## Al5(HPO4)2(PO4)2·10H2O (space group P-1, no. 2)
ML-r²SCAN+U results
electron effective mass: 0.88 m_e

## ZrO2(110) (polar orthorhombic hafnia structure) covered by Sn(100)
ML-r²SCAN+rVV10 results
remark: this method failed a lab check
work of interfacial separation per unit area: 0.82 J/m^2

## Cu2CdSnTe2S2 (space group Fmm2), at 300 K
ML-r²SCAN+rVV10 results
isotope-pure lattice thermal conductivity (LTC): 3.6 W/mK

## a-SiO2/a-HfO2 heterostructure with a ternary oxide interlayer of 75 cation% La and 25 cation% Ti
ML-DFT (r2SCAN) results
remark: a learned potential made the glass; this method failed a lab check; the HfO2 is largely crystalline
ΔVth: -0.496 V

## Al26.5Mg16.9O56.6 glass
ML-r²SCAN with HSE06's shift results
remark: a learned potential made the glass; this method failed a lab check
estimated optical band gap (Tauc): 4.97 eV

## Ag2F3 (space group C2/c, no. 15), (110) facet, from the bulk band edges
ML-DFT (r2SCAN) results
VBM depth below vacuum: 6.75 eV

## Gd4VCrB12 (space group R3m, no. 160)
ML-DFT (r2SCAN) results
resistivity ρ at 300 K: 36.8 uOhm cm

## AsIn4Ir4 (space group P-3m1, no. 164)
ML-DFT (r2SCAN) results
bulk modulus K: 152 GPa

## Ag2InAlSe4 (space group I-4, no. 82), Mn_In defect, Δμ at the growth limit of lowest defect ΔHf
ML-r²SCAN+rVV10 with HSE06 band edges results
remark: further charges may be stable
formation energy with the Fermi level at midgap: 0.28 eV

## Al29.1Pb13.7O57.3 glass
ML-r²SCAN+rVV10 results
remark: a learned potential made the glass
modulus of elasticity in tension: 72 GPa

## monolayer GaS on Ir(110)
ML-r²SCAN+rVV10 with HSE06 band edges results
remark: this method failed a lab check
electron injection barrier: 0.93 eV

## non-crystalline NiCuSi (atomic ratio Ni:Cu:Si = 70:18:12)
ML-DFT (r2SCAN) results
remark: a learned potential made the glass
material density: 8.48 g cm⁻³

## Sn6TeC3O14 (space group P3m1, no. 156), V_O defect
ML-DD-RSH-CAM results
remark: further charges may be stable
(+1/0) defect level above the top of the valence band: 1.99 eV

## Ta20.3Nb4.2Al3.3Si2.1O70.2 glass
ML-r²SCAN+rVV10 results
remark: a learned potential made the glass
material density: 6.30 g cm⁻³

## MgBaTe2 (space group Pmn2_1, no. 31)
ML-r²SCAN+rVV10 results
estimated band-gap energy: 1.86 eV

## rhombohedral CaUO4(01-12) covered by cubic ZrC(100)
ML-r²SCAN+rVV10 results
remark: this method failed a lab check
interface separation energy: 1.00 J/m^2

## largely disordered LuMo/a-HfO2 gate stack
ML-DFT (r2SCAN) results
remark: a learned potential made the glass; this method failed a lab check
WF_eff: 3.43 eV

## Sc in Al at 500 K
ML-DFT (r2SCAN) results
grain-boundary segregation free energy ΔG_seg: -0.38 eV

## La3HfTlCuSi3Te12 (space group P-1, no. 2)
ML-DFT (r2SCAN) results
static dielectric constant ε0: 17.2

## Mg5Tl3O (space group I4/mcm, no. 140)
ML-DFT (r2SCAN) results
modulus of rigidity (G): 21.6 GPa

## CeYCd4As2Se4 (space group P2_1/m, no. 11)
ML-r²SCAN+rVV10 results
E_form: -1.10 eV atom⁻¹

## In0.125Al0.875N/In0.125Al0.5625Ga0.3125N on GaN(0001)
ML-HSE06 + SOC results
remark: this method failed a lab check
valence band discontinuity ΔEv (positive if higher in the first layer): -0.22 eV

## non-crystalline WY (atomic ratio W:Y = 77:23)
ML-DFT (r2SCAN) results
remark: a learned potential made the glass
material density: 13.59 g cm⁻³

## crystalline Ru3Rh/a-Al2O3 gate stack, with 2 interfacial O atoms per nm²
ML-DFT (r2SCAN) results
remark: a learned potential made the glass; this method failed a lab check
WF_eff: 5.16 eV

## CaWO4(112) (scheelite type) covered by V(110)
ML-r²SCAN+rVV10 with HSE06 band edges results
electron injection barrier: 1.07 eV

## Si–Al–O–N glass (22.8 at.% Si, 16.5 at.% Al, 41.3 at.% O and 19.4 at.% N)
ML-r²SCAN+rVV10 results
remark: a learned potential made the glass
formation energy: -2.37 eV atom⁻¹

## La2AlGa3O10 (space group Cm), (100) surface, from the bulk band edges
ML-DFT (r2SCAN) results
VBM depth below vacuum: 6.16 eV

## C(001) (diamond structure) covered by Rh(111)
ML-r²SCAN+rVV10 with HSE06 band edges results
electron injection barrier: 4.51 eV

## GaAs/InxGa1−xAs (x = 0.6875) heterostructure (substrate: In0.25Al0.75As(001))
ML-HSE06 + SOC results
remark: this method failed a lab check
valence band discontinuity ΔEv (positive if higher in the first layer): -0.07 eV

## ZrNi2O4 (space group Pbcm, no. 57)
ML-r²SCAN+U results
estimated band-gap energy: 3.01 eV

## As(0001)–monolayer BiOI interface
ML-r²SCAN+rVV10 results
unrelaxed work of adhesion: 0.23 J/m^2

## Ca2AlAsO6 (space group P21/c)
ML-hybrid DFT (HSE06) results
estimated band-gap energy: 4.79 eV